Machine-learning estimates, not calculations

| Compound | Theory | Remark | Ideal work of separation (W_sep) [J m-2] |
|---|---|---|---|
| hexagonal Nb5N6 (0001) grown on InSe (0001) [P-6m2] | ML-r2SCAN+rVV10 | this method failed a lab check: work of separation | 1.26 |
| orthorhombic CrB4 (001) grown on orthorhombic Ca2Ge (001) | ML-r2SCAN+rVV10 | this method failed a lab check: work of separation | 1.98 |
| monoclinic Sr2Ru3O10 (100) grown on hexagonal MoSe2 (0001) | ML-r2SCAN+rVV10 | this method failed a lab check: work of separation | 0.39 |
| cubic Rh (111) grown on cubic BaMoO3 (100) | ML-r2SCAN+rVV10 | - | 2.56 |
| cubic PrPt2 (100) grown on cubic ErAs (100) | ML-r2SCAN+rVV10 | - | 2.04 |
| cubic Al (100) grown on orthorhombic Si2N2O (100) | ML-r2SCAN+rVV10 | this method failed a lab check: work of separation | 2.52 |
| Pnma PtSi(101) on P4/mmm TaRu(101) | ML-r2SCAN+rVV10 | - | 3.73 |
| tetragonal Ba2ZrS4 (001) grown on cubic AgBr (100) | ML-r2SCAN+rVV10 | - | 0.65 |